However they are worded, all statements below give machine-learned estimates of the named method's results, not calculations or measurements. Some random noise has been added.

For the pair binding strength (energy by which the neutral pair lies below its separate neutral constituents) of Nb at an interstitial site and the Ag_Si substitutional defect on neighbouring sites in SiGe (F-43m), ML-estimated HSE06 yields 2.0 eV.
With the ML-estimated HSE06 functional, the pair stabilization energy (energy saved by combining two neutral defects into a neutral complex) for SiGe, ordered as zinc blende (the real alloy is random) with an extra Cu atom between lattice sites sitting right next to one Fe atom in an interstitial position works out to 0.3 eV.
At the ML-estimated HSE06 level, the binding energy (energy released when two neutral defects form a neutral pair) for the nearest-neighbour configuration of the Mn_Ge substitutional defect and the Cr-on-Ge substitution in Ge is 2.1 eV.
[ML-estimated HSE06] The neutral binding energy (referenced to the two isolated neutral defects, positive if pairing is favoured) for the V_Si defect next to Nb at a site normally held by Si in SiGe, ordered as zinc blende (the real alloy is random) is 2.5 eV.
If you need the capture energy (drop in energy on adding one neutral interstitial to the neutral cluster) for an extra Hf atom between lattice sites held at a cluster of four As substituted next to a vacancy in Ge, ML-estimated HSE06 gives 1.9 eV.
In ML-estimated HSE06, the total binding energy (neutral cluster relative to all its separate neutral parts, positive if bound) associated with a cluster of three In and one Mg substituted next to a vacancy in silicon is 6.7 eV.
According to ML-estimated HSE06, the pair dissociation energy (energy needed to split the neutral pair into isolated neutral defects) for one B atom in an interstitial position paired with a single C interstitial at nearest-neighbour distance in Ge equals about 3.4 eV.
If you need the binding energy (energy released when two neutral defects form a neutral pair) for an extra Hf atom between lattice sites and In on the Si sublattice side by side in SiGe, ML-estimated HSE06 gives 1.5 eV.
If you need the neutral-interstitial binding energy for an interstitial C atom bound to a single Be4V defect in silicon, ML-estimated HSE06 gives about 2.15 eV.
The predicted incremental interstitial binding energy for the vacancy-centred As2V cluster in silicon after capturing an interstitial O atom (remark: all defects neutral), using ML-estimated HSE06, is 2.23 eV.
In this work, the total association energy (energy released when the vacancy and all dopants come together, all species neutral) for a single In2Al2V defect in silicon at the ML-estimated HSE06 level is about 5.9 eV.
Going by ML-estimated HSE06, the sequential binding energy (energy with which the preformed neutral cluster holds one further neutral interstitial) for interstitial Pt bound to a monovacancy with two Sn substituted in its first shell in Ge should be 3.5 eV.
The pair binding strength (energy by which the neutral pair lies below its separate neutral constituents) obtained with ML-estimated HSE06 for Ge (Fd-3m) with one O atom in an interstitial position sitting right next to Ru at an interstitial site is 0.6 eV.
The ML-estimated HSE06 result for the binding energy (neutral pair relative to its separate neutral parts, positive if bound) of the nearest-neighbour configuration of a substitutional Ag atom and the H interstitial in germanium is 1.27 eV.
